{"compound": "P63mc MoN(10-11) on Pnma GeS(001)", "method": "ML-r2SCAN+rVV10", "remark": "this method failed a lab check", "work of separation W_sep [J m-2]": 1.72}
{"compound": "Ag₃Sn(001) [Pmmn]/strontium nitride iodide (101̄4) [R3̄m] stack", "method": "ML-r2SCAN+rVV10", "remark": "this method failed a lab check", "work of separation W_sep [J m-2]": 0.85}
{"compound": "zirconia(110) [Fm3̄m]/yttrium hexaboride (111) [Pm3̄m] stack, lattice match 2", "method": "ML-r2SCAN+rVV10", "remark": "this method failed a lab check", "work of separation W_sep [J m-2]": 1.65}
{"compound": "palladium diarsenide (100) [Pa3̄]/CZTSe(100) [I4̄] stack", "method": "ML-r2SCAN+rVV10", "remark": "this method failed a lab check", "work of separation W_sep [J m-2]": 0.95}
{"compound": "indium phosphide (110) [F4̄3m]/diiron boride (101) [I4/mcm] stack", "method": "ML-r2SCAN+rVV10", "remark": "this method failed a lab check", "work of separation W_sep [J m-2]": 2.06}
{"compound": "iridium(111) [Fm3̄m]/Nb₅Se₄(100) [I4/m] stack", "method": "ML-r2SCAN+rVV10", "remark": "this method failed a lab check", "work of separation W_sep [J m-2]": 2.04}
{"compound": "Fm-3m YSe(100) on Cmcm YGe3(010)", "method": "ML-r2SCAN+rVV10", "remark": "this method failed a lab check", "work of separation W_sep [J m-2]": 2.01}
{"compound": "R-3 CaPdF6(01-12) on P63mc ZnO(0001)A", "method": "ML-r2SCAN+rVV10", "remark": "this method failed a lab check", "work of separation W_sep [J m-2]": 1.17}
{"compound": "Fm-3m GeTe(100) on Pnma Sb2S3(100)", "method": "ML-r2SCAN+rVV10", "remark": "this method failed a lab check", "work of separation W_sep [J m-2]": 0.31}
{"compound": "magnesium sulfide (100) [Fm3̄m]/silicon(100) [Fd3̄m] stack, lattice match 2", "method": "ML-r2SCAN+rVV10", "remark": "this method failed a lab check", "work of separation W_sep [J m-2]": 0.66}
{"compound": "B₁₃C₂(0001) [R3̄m]/cadmium selenide (101̄0) [P6₃mc] stack", "method": "ML-r2SCAN+rVV10", "remark": "this method failed a lab check", "work of separation W_sep [J m-2]": 1.58}
{"compound": "sodium sulfide (110) [Fm3̄m]/gallium oxide (100) [C2/m] stack", "method": "ML-r2SCAN+rVV10", "remark": "this method failed a lab check", "work of separation W_sep [J m-2]": 0.61}
{"compound": "Nb₅B₆(010) [Cmmm]/strontium carbonate (101) [Pnma] stack", "method": "ML-r2SCAN+rVV10", "remark": "this method failed a lab check", "work of separation W_sep [J m-2]": 0.96}
{"compound": "YNi₂(110) [Fd3̄m]/silver copper sulfide (110) [Cmcm] stack", "method": "ML-r2SCAN+rVV10", "remark": "this method failed a lab check", "work of separation W_sep [J m-2]": 2.90}
{"compound": "Pnma GeSe(001) on P63/mmc Ti3AlC2(0001)", "method": "ML-r2SCAN+rVV10", "remark": "this method failed a lab check", "work of separation W_sep [J m-2]": 3.12}
{"compound": "yttrium iodide (0001) [R3̄]/IGZO(112̄0) [R3m] stack", "method": "ML-r2SCAN+rVV10", "remark": "this method failed a lab check", "work of separation W_sep [J m-2]": 0.28}
{"compound": "cobalt monoboride (210) [Pnma]/rubidium oxide (110) [Fm3̄m] stack", "method": "ML-r2SCAN+rVV10", "remark": "this method failed a lab check", "work of separation W_sep [J m-2]": 1.37}
{"compound": "Fm-3m Ni(111) on I4/mmm Ca4Bi2O(001)", "method": "ML-r2SCAN+rVV10", "remark": "this method failed a lab check", "work of separation W_sep [J m-2]": 1.62}
{"compound": "lithium(111) [Im3̄m]/copper(111) [Fm3̄m] stack, lattice match 2", "method": "ML-r2SCAN+rVV10", "remark": "this method failed a lab check", "work of separation W_sep [J m-2]": 2.03}
{"compound": "osmium(0001) [P6₃/mmc]/cadmium chloride (0001) [R3̄m] stack, lattice match 2", "method": "ML-r2SCAN+rVV10", "remark": "this method failed a lab check", "work of separation W_sep [J m-2]": 0.38}
{"compound": "P63/mmc LiNbO2(0001) on P63/mmc LaSeF(10-12)", "method": "ML-r2SCAN+rVV10", "remark": "this method failed a lab check", "work of separation W_sep [J m-2]": 1.10}
{"compound": "LaRh₂(110) [Fd3̄m]/rubidium telluride (111) [Fm3̄m] stack", "method": "ML-r2SCAN+rVV10", "remark": "this method failed a lab check", "work of separation W_sep [J m-2]": 0.86}
{"compound": "magnesium fluoride (101) [P4₂/mnm]/silver indium telluride (001) [I4̄2d] stack", "method": "ML-r2SCAN+rVV10", "remark": "this method failed a lab check", "work of separation W_sep [J m-2]": 0.21}
{"compound": "K₂HgO₂(110) [I4/mmm]/tantalum oxynitride (100) [P2₁/c] stack", "method": "ML-r2SCAN+rVV10", "remark": "this method failed a lab check", "work of separation W_sep [J m-2]": 0.88}
{"compound": "I4/mmm MoSi2(101) on P213 CoSi(111)", "method": "ML-r2SCAN+rVV10", "remark": "this method failed a lab check", "work of separation W_sep [J m-2]": 3.86}
{"compound": "Co₂AlSi₂(011̄1) [P3̄m1]/lanthanum stannate (100) [Fd3̄m] stack", "method": "ML-r2SCAN+rVV10", "remark": "this method failed a lab check", "work of separation W_sep [J m-2]": 2.14}
{"compound": "AlInP₂(100) [P4̄m2] [zincblende (110)]/zinc sulfide (100) [F4̄3m] stack", "method": "ML-r2SCAN+rVV10", "remark": "this method failed a lab check", "work of separation W_sep [J m-2]": 1.21}
{"compound": "zinc indium selenide (100) [I4̄]/TiSn₃O₆(101̄1) [R3̄] stack", "method": "ML-r2SCAN+rVV10", "remark": "this method failed a lab check", "work of separation W_sep [J m-2]": 0.45}
{"compound": "silver(111) [Fm3̄m]/tantalum dioxide (100) [P4₂/mnm] stack", "method": "ML-r2SCAN+rVV10", "remark": "this method failed a lab check", "work of separation W_sep [J m-2]": 0.78}
{"compound": "titanium diselenide (100) [C2/m]/lanthanum oxysulfide (0001) [P3̄m1] stack", "method": "ML-r2SCAN+rVV10", "remark": "this method failed a lab check", "work of separation W_sep [J m-2]": 0.47}
{"compound": "Ba₂ZnAs₂(010) [Ibam]/strontium selenide (100) [Fm3̄m] stack", "method": "ML-r2SCAN+rVV10", "remark": "this method failed a lab check", "work of separation W_sep [J m-2]": 0.56}
{"compound": "barium hexafluorogermanate (112̄0) [R3̄m]/CuBSe₂(101) [I4̄2d] stack", "method": "ML-r2SCAN+rVV10", "remark": "this method failed a lab check", "work of separation W_sep [J m-2]": 0.28}